Estimates for ideal, clean interfaces

compound & theory & remark & result \\
\hline
YIr2(110) on a TaON(100) substrate & ML-r²SCAN+rVV10 & this method failed a lab check: work of separation & work per unit area to separate the interface into two free surfaces 2.6 J/m^2 \\
Zn(0001) bonded to NbB(010) (CrB structure) & ML-r²SCAN+rVV10 & this method has passed no lab check, and failed one on pairs that react & reversible work per unit area to separate the interface into two free surfaces 3.2 J/m^2 \\
K(110) bonded to ZnWO4(010) (wolframite structure) & ML-r²SCAN+rVV10 & this method failed a lab check: a work of adhesion's change between two substrates & reversible work per unit area to separate the interface into two free surfaces 0.78 J/m^2 \\
Ni(111) on Sr-ended SrHfO3(010) (orthorhombic perovskite structure) & ML-r²SCAN+rVV10 & this method failed a lab check: a work of adhesion's change between two substrates & reversible work per unit area to separate the interface into two free surfaces 1.33 J/m^2 \\
P6/mmm YSi2(10-10) on R-3m NaHoS2(0001) & ML-r²SCAN+rVV10 & this method failed a lab check: work of separation & work per unit area to separate the interface into two free surfaces 0.32 J/m^2 \\
Ti3AlN(110) on a Bi(0001) substrate & ML-r²SCAN+rVV10 & - & work per unit area to separate the interface into two free surfaces 2.42 J/m^2 \\
Ti3AlC2(0001) on a Na3OCl(100) substrate & ML-r²SCAN+rVV10 & this method failed a lab check: work of separation & work per unit area to separate the interface into two free surfaces 2.68 J/m^2 \\
InGaAs2(100) [zincblende (110)] on a CuCrO2(1-102) substrate & ML-r²SCAN+rVV10 & - & work per unit area to separate the interface into two free surfaces 0.7 J/m^2 \\
Pt(110) on a CoSn2(101) substrate & ML-r²SCAN+rVV10 & - & work per unit area to separate the interface into two free surfaces 3.47 J/m^2 \\
KO(111) on a RuAl2(001) substrate & ML-r²SCAN+rVV10 & - & work per unit area to separate the interface into two free surfaces 0.57 J/m^2 \\
I4/m Nb5Te4(110) on P63/mcm Ti5Si3(10-10) & ML-r²SCAN+rVV10 & - & work per unit area to separate the interface into two free surfaces 2.43 J/m^2 \\
BiO2(100) on an AlGaN2(100) [wurtzite (11-20)] substrate & ML-r²SCAN+rVV10 & - & work per unit area to separate the interface into two free surfaces 1.72 J/m^2 \\
Pt2Si(112) on an YSe(100) substrate & ML-r²SCAN+rVV10 & - & work per unit area to separate the interface into two free surfaces 2.28 J/m^2 \\
TaB2(10-11) on an Ag(111) substrate & ML-r²SCAN+rVV10 & - & work per unit area to separate the interface into two free surfaces 2.04 J/m^2 \\
Fe(110) bonded to LiF(001) (rock salt structure) & ML-r²SCAN+rVV10 & this method failed a lab check: a work of adhesion's change between two substrates & reversible work per unit area to separate the interface into two free surfaces 0.41 J/m^2 \\
wurtzite CuI(10-10) on a SrMoO4(101) substrate & ML-r²SCAN+rVV10 & - & work per unit area to separate the interface into two free surfaces 0.22 J/m^2 \\
P63/mmc Re(10-11) on I4/mcm W5Si3(100) & ML-r²SCAN+rVV10 & - & work per unit area to separate the interface into two free surfaces 3.79 J/m^2 \\
P63/mmc NbSe2(0001) on R-3m RbErS2(0001) & ML-r²SCAN+rVV10 & this method failed a lab check: work of separation & work per unit area to separate the interface into two free surfaces 0.36 J/m^2 \\
Ni(111) bonded to SiO2(100) (rutile structure) & ML-r²SCAN+rVV10 & this method failed a lab check: a work of adhesion's change between two substrates & reversible work per unit area to separate the interface into two free surfaces 0.59 J/m^2 \\
Fd-3m PrMg2(111) on Pnma HfSi(110) & ML-r²SCAN+rVV10 & - & work per unit area to separate the interface into two free surfaces 2.26 J/m^2 \\
Mo3B2(100) on a Ti5Se4(110) substrate & ML-r²SCAN+rVV10 & - & work per unit area to separate the interface into two free surfaces 2.38 J/m^2 \\
HfSi2(001) on a ThN(100) substrate & ML-r²SCAN+rVV10 & - & work per unit area to separate the interface into two free surfaces 2.02 J/m^2 \\
ZrSiS(001) on a Ra(110) substrate & ML-r²SCAN+rVV10 & - & work per unit area to separate the interface into two free surfaces 1.13 J/m^2 \\
RuS2(100) on a K2Se3(010) substrate & ML-r²SCAN+rVV10 & - & work per unit area to separate the interface into two free surfaces 0.87 J/m^2 \\